Estimated by a model fitted to DFT

| crystal | method | remark | work of separation [J/m²] |
|---|---|---|---|
| tetragonal TiAl (001)/tetragonal Nb₃B₂ (111) interface | ML-predicted r2SCAN+rVV10 | - | 5.06 |
| Fm-3m PtIn2(110) on Pnma ZrGe(010) | ML-predicted r2SCAN+rVV10 | - | 2.12 |
| Fm-3m NiSi2(111) on Pm-3n Nb3Pt(110) | ML-predicted r2SCAN+rVV10 | - | 4.12 |
| hexagonal NbN (10-12)/cubic SrMg (111) interface | ML-predicted r2SCAN+rVV10 | - | 2.71 |
| P4/nmm LaOCl(001) on P63/mmc InGaO3(11-20) | ML-predicted r2SCAN+rVV10 | - | 0.67 |
| tetragonal TiAl (001)/tetragonal TiSb₂ (112) interface | ML-predicted r2SCAN+rVV10 | - | 3.28 |
| cubic TiC (100)/hexagonal SrAgP (10-12) interface | ML-predicted r2SCAN+rVV10 | this method failed a lab check: work of separation | 1.38 |
| tetragonal Mo₂B (001)/hexagonal Tm (10-10) interface | ML-predicted r2SCAN+rVV10 | - | 3.78 |
| hexagonal PtSn (10-10)/rhombohedral BaTiO₃ (11-20) interface | ML-predicted r2SCAN+rVV10 | this method failed a lab check: work of separation | 1.05 |
| P-4m2 AlInAs2(100) [zincblende (110)] on P-4m2 InGaP2(100) [zincblende (110)] | ML-predicted r2SCAN+rVV10 | - | 1.95 |
| Pm-3n Nb3Au(110) on Fd-3m LaNi2(100) | ML-predicted r2SCAN+rVV10 | - | 3.63 |
| B2 TiRe (110)/orthorhombic ScSi (111) interface | ML-predicted r2SCAN+rVV10 | - | 4.31 |
| hexagonal AuSn (10-11)/tetragonal CuInSe₂ (110) interface | ML-predicted r2SCAN+rVV10 | this method failed a lab check: work of separation | 0.79 |
| Al (111) in contact with Li₂SiO₃ (100) | ML-predicted r2SCAN+rVV10 | this method failed a lab check: a work of adhesion's change between two substrates | 0.47 |
| cubic SrTl (111)/hexagonal MoN (11-20) interface | ML-predicted r2SCAN+rVV10 | - | 2.29 |
| perovskite CaSnO₃ (100)/cubic RbCl (110) interface | ML-predicted r2SCAN+rVV10 | - | 0.53 |